Surrogate-model predictions

estimated r2SCAN+rVV10 gives C2/m CoGe(001) on Pnma BaH2(100) (remark: this method failed a lab check: work of separation) a work of separation of 2.11 J/m².
estimated r2SCAN+rVV10 gives trigonal SrSb2O6 (10-12) with a cubic ZrC (100) overlayer (remark: this method failed a lab check: work of separation) a work of separation of 1.57 J/m².
estimated r2SCAN+rVV10 predicts that cubic CeO2 (111) with a rhombohedral Ti8C5 (0001) overlayer (remark: this method failed a lab check: work of separation) has a work of separation of 3.86 J/m².
estimated r2SCAN+rVV10 predicts that a Pt3Sn (111) coating on MoC (10−10) (remark: this method has passed no lab check, and failed one on pairs that react) has a work of separation of 3.19 J/m².
estimated r2SCAN+rVV10 gives a Cu (001) coating on CaWO4 (001) (remark: this method failed a lab check: a work of adhesion's change between two substrates) a work of separation of 0.63 J/m².
estimated r2SCAN+rVV10 predicts that rhombohedral GeTe (11-20) with a rhombohedral KErS2 (10-14) overlayer has a work of separation of 0.47 J/m².
estimated r2SCAN+rVV10 gives bcc Mo (100) with an orthorhombic Pd3S (111) overlayer a work of separation of 4.57 J/m².
estimated r2SCAN+rVV10 predicts that fcc Co (111) with a tetragonal Zr2Ni (110) overlayer has a work of separation of 4.13 J/m².
estimated r2SCAN+rVV10 gives tetragonal SrGa4 (101) with a trigonal TiTe2 (0001) overlayer a work of separation of 0.91 J/m².
estimated r2SCAN+rVV10 gives rhombohedral B6P (10-11) with a hexagonal Sc2O2S (0001) overlayer a work of separation of 1.73 J/m².
estimated r2SCAN+rVV10 predicts that hexagonal VB2 (10-12) with a trigonal Ta2C (01-11) overlayer has a work of separation of 4.29 J/m².
estimated r2SCAN+rVV10 gives trigonal La2O2Se (0001) with a fluorite-type PtIn2 (111) overlayer (remark: this method failed a lab check: work of separation) a work of separation of 0.71 J/m².
estimated r2SCAN+rVV10 gives cubic NaF (100) with an orthorhombic Ag2BaSnSe4 (001) overlayer a work of separation of 0.25 J/m².
estimated r2SCAN+rVV10 predicts that orthorhombic KAuO2 (001) with a cubic TaC (100) overlayer (remark: this method failed a lab check: work of separation) has a work of separation of 0.33 J/m².
estimated r2SCAN+rVV10 gives tetragonal SmSF (001) with a cubic Ir (110) overlayer (remark: this method failed a lab check: work of separation) a work of separation of 2.08 J/m².
estimated r2SCAN+rVV10 predicts that cubic ScPt (110) with a rock-salt HoS (100) overlayer has a work of separation of 1.6 J/m².
estimated r2SCAN+rVV10 predicts that tetragonal NbP (001) with an orthorhombic Ni3B (001) overlayer has a work of separation of 4.8 J/m².
estimated r2SCAN+rVV10 predicts that Cmce Ba2PdF6(100) on Fm-3m CaSe(100) has a work of separation of 1.17 J/m².
estimated r2SCAN+rVV10 predicts that I41/amd TiO2(101) on Fd-3m C(100) has a work of separation of 2.85 J/m².
estimated r2SCAN+rVV10 gives monoclinic HfSe3 (001) with a fluorite CaF2 (110) overlayer a work of separation of 0.31 J/m².
estimated r2SCAN+rVV10 predicts that a Li (110) coating on β-silicon nitride-structured Si3N4 (10−10) (remark: this method failed its lab check) has a work of separation of 1.8 J/m².
estimated r2SCAN+rVV10 predicts that bcc Ta (100) with a cubic ScPd3 (110) overlayer has a work of separation of 4.39 J/m².
estimated r2SCAN+rVV10 gives cubic ZnAl2O4 (100) with a monoclinic Ba2ZnO3 (001) overlayer a work of separation of 2.27 J/m².
estimated r2SCAN+rVV10 gives I4/mmm WSi2(110) on P63/mmc V2AlC(0001) a work of separation of 5.29 J/m².